ML-r²SCAN shifted to the HSE06 gap gives triclinic cadmium pyroborate (Cd2B2O5) (P-1) a Δn(589 nm) of 0.07.

ML-r²SCAN+rVV10 shifted to the HSE06 gap predicts that Fr2NaAlP2 (Ibam) has a Δn(589 nm) of 0.16.

ML-r²SCAN+rVV10 shifted to the HSE06 gap predicts that RbNaBeCl4 (P21/m) has a Δn(589 nm) of 0.009.

ML-r²SCAN shifted to the HSE06 gap gives trigonal Cr1 Cs2 H6 Li1 (P-3m1) a Δn(589 nm) of 0.018.

ML-r²SCAN+U shifted to the HSE06 gap predicts that orthorhombic Cu2 F8 Sr1 Zn1 (Cmmm) has a Δn(589 nm) of 0.07.

an ML model of an independent-particle absorption spectrum (r²SCAN+rVV10, shifted to HSE06's gap) predicts that trigonal Al2 Te4 V1 (P-3m1) has a Δn(589 nm) of 0.20.

ML-r²SCAN+rVV10 shifted to the HSE06 gap predicts that triclinic C12H12BrPtN2O3 (P-1) has a Δn(589 nm) of 0.6.

ML-r²SCAN+rVV10 shifted to the HSE06 gap predicts that triclinic C25H24AgN8O3V (P1) has a Δn(589 nm) of 0.17.

ML-r²SCAN shifted to the HSE06 gap + spin-orbit coupling predicts that rhombohedral Cl8 Pb1 Rb3 Tl3 (R-3m) has a Δn(589 nm) of 0.014.

ML-r²SCAN shifted to the HSE06 gap predicts that rhombohedral Na1 P3 Zn4 (R-3m) has a Δn(589 nm) of 0.3.

ML-r²SCAN shifted to the HSE06 gap gives triclinic Mn1 N5 Sr1 Y3 (P1) a Δn(589 nm) of 0.7.

ML-r²SCAN shifted to the HSE06 gap gives SrPbHf2O6 (Pmn21) a Δn(589 nm) of 0.012.

ML-r²SCAN+U shifted to the HSE06 gap predicts that triclinic Cu2 Ni1 O6 Ta1 (P1) has a Δn(589 nm) of 1.1.

ML-r²SCAN+rVV10 shifted to the HSE06 gap gives orthorhombic niobium oxytrifluoride (NbOF3) (Cmc21) a Δn(589 nm) of 0.23.

ML-r²SCAN+U shifted to the HSE06 gap gives monoclinic B2 Ni1 O6 Te1 (C2/c) a Δn(589 nm) of 0.16.

ML-r²SCAN shifted to the HSE06 gap gives trigonal Ca1 Hf1 O6 Te1 (P-31c) a Δn(589 nm) of 0.11.